formula  symmetry  theory  Fröhlich coupling constant α for electrons
monoclinic KGaP4O12  C2/m  ML-r2SCAN  3.2
monoclinic Ti(GeO3)2  P2_1/c  ML-r2SCAN  3.4